ML estimates for materials that may not exist (not first-principles results):

Task: estimate the ML-r2SCAN with HSE06 band edges result for the zinc oxide (0001)/Ti2AlN interface (remark: this method failed a lab check).
Answer: electron Schottky barrier -0.6 eV

Q: What does ML-r2SCAN with HSE06 band edges give for the zinc oxide (0001)/CaMg2 interface (remark: this method failed a lab check)?
A: The electron Schottky barrier is -0.2 eV.

Q: What does ML-r2SCAN with HSE06 band edges give for the germanium(110)/vanadium dihydride interface (remark: this method failed a lab check)?
A: The electron Schottky barrier is 0.5 eV.

Q: What does ML-r2SCAN with HSE06 band edges give for Mo on GaN(10-10) (remark: this method failed a lab check)?
A: The electron Schottky barrier is 0.9 eV.

Task: estimate the ML-r2SCAN with HSE06 band edges result for the cadmium telluride (001)/copper monotelluride interface (remark: this method failed a lab check).
Answer: electron Schottky barrier 0.6 eV

Q: What does ML-r2SCAN with HSE06 band edges give for the Ga2AsP(110)/molybdenum mononitride interface (remark: this method failed a lab check)?
A: The electron Schottky barrier is 1.0 eV.

Task: estimate the ML-r2SCAN with HSE06 band edges result for the β-Ga2O3(010)/palladium ditelluride interface (remark: this method failed a lab check).
Answer: electron Schottky barrier 1.1 eV

Q: What does ML-r2SCAN with HSE06 band edges give for the β-Ga2O3(100)/AuCu interface (remark: this method failed a lab check)?
A: The electron Schottky barrier is 0.8 eV.

Task: estimate the ML-r2SCAN with HSE06 band edges result for the AlGaN2(0001)/Zr2Ag interface (remark: this method failed a lab check).
Answer: electron Schottky barrier 1.5 eV

Task: estimate the ML-r2SCAN with HSE06 band edges result for BePd on diamond(001) (remark: this method failed a lab check).
Answer: electron Schottky barrier 4.5 eV

Task: estimate the ML-r2SCAN with HSE06 band edges result for the β-Ga2O3(-201)/ScPd3 interface (remark: this method failed a lab check).
Answer: electron Schottky barrier -0.1 eV

Task: estimate the ML-r2SCAN with HSE06 band edges result for the CdZnTe2(110)/scandium diboride interface (remark: this method failed a lab check).
Answer: electron Schottky barrier 0.5 eV

Task: estimate the ML-r2SCAN with HSE06 band edges result for RuO2 on β-Ga2O3(-201) (remark: this method failed a lab check).
Answer: electron Schottky barrier 1.6 eV

Task: estimate the ML-r2SCAN with HSE06 band edges result for Nb3Os on AlN(000-1) (remark: this method failed a lab check).
Answer: electron Schottky barrier 2.2 eV

Q: What does ML-r2SCAN with HSE06 band edges give for the 4H-SiC(0001)/PdCu interface (remark: this method failed a lab check)?
A: The electron Schottky barrier is 1.6 eV.

Q: What does ML-r2SCAN with HSE06 band edges give for the O-terminated diamond(111)/Pt2Sn3 interface (remark: this method failed a lab check)?
A: The electron Schottky barrier is 4.2 eV.

Task: estimate the ML-r2SCAN with HSE06 band edges result for the O-terminated diamond(001)/vanadium tetraphosphide interface (remark: this method failed a lab check).
Answer: electron Schottky barrier 2.8 eV

Task: estimate the ML-r2SCAN with HSE06 band edges result for the aluminum phosphide (001)/IrGe interface (remark: this method failed a lab check).
Answer: electron Schottky barrier 0.8 eV

Q: What does ML-r2SCAN with HSE06 band edges give for the 6H-SiC(0001)/ZrMo2 interface (remark: this method failed a lab check)?
A: The electron Schottky barrier is 0.8 eV.

Task: estimate the ML-r2SCAN with HSE06 band edges result for the zinc selenide (001)/YRh5 interface (remark: this method failed a lab check).
Answer: electron Schottky barrier 0.9 eV

Q: What does ML-r2SCAN with HSE06 band edges give for the boron phosphide (001)/VAu2 interface (remark: this method failed a lab check)?
A: The electron Schottky barrier is 1.1 eV.

Task: estimate the ML-r2SCAN with HSE06 band edges result for the O-terminated diamond(001)/zirconium monoarsenide interface (remark: this method failed a lab check).
Answer: electron Schottky barrier 3.2 eV

Q: What does ML-r2SCAN with HSE06 band edges give for the 6H-SiC(000-1)/RhPb interface (remark: this method failed a lab check)?
A: The electron Schottky barrier is 1.1 eV.

Task: estimate the ML-r2SCAN with HSE06 band edges result for the silicon(001)/FeCo2Ga interface, with H segregated at the interface (remark: this method failed a lab check).
Answer: electron Schottky barrier 0.5 eV